Learned estimates of DFT results (not first-principles results)

We ran ML-r2SCAN+rVV10 on La8AsTe3O3 (space group R-3m) and found that its R(450 nm) is 24.2 %.
We ran ML-r2SCAN on SrMgZn2Ga (space group Imm2) and found that its R(450 nm) is 56.0 %.